Estimates for ideal, clean interfaces

At the surrogate r2SCAN+rVV10 level, A15 Nb$_3$Au (100)/cubic barium selenide (100) (remark: this method failed a lab check: work of separation) shows a work of separation of 1.14 J/m².
At the surrogate r2SCAN+rVV10 level, tetragonal molybdenum disilicide (001)/cubic rubidium chloride (110) (remark: this method failed a lab check: work of separation) shows a work of separation of 0.44 J/m².
At the surrogate r2SCAN+rVV10 level, hexagonal cobalt (0001)/tetragonal magnesium fluoride (110) (remark: this method failed a lab check: work of separation) shows a work of separation of 0.6 J/m².
At the surrogate r2SCAN+rVV10 level, C49 zirconium disilicide (001)/cubic ruthenium aluminide (111) shows a work of separation of 4.5 J/m².
According to surrogate r2SCAN+rVV10, hexagonal AuSn (10-11)/orthorhombic SrCaGe (001) (remark: this method failed a lab check: work of separation) has a work of separation of 1.64 J/m².
According to surrogate r2SCAN+rVV10, AgMg(110) on Nb2C(01−12) (anti-CdI2 structure) (remark: this method has passed no lab check, and failed one on pairs that react) has a work of separation of 2.24 J/m².
According to surrogate r2SCAN+rVV10, Fm-3m NiSi2(111) on Fm-3m HfN(100) has a work of separation of 2.42 J/m².
According to surrogate r2SCAN+rVV10, rutile ruthenium dioxide (110)/tetragonal cadmium tin arsenide (100) (remark: this method failed a lab check: work of separation) has a work of separation of 1.25 J/m².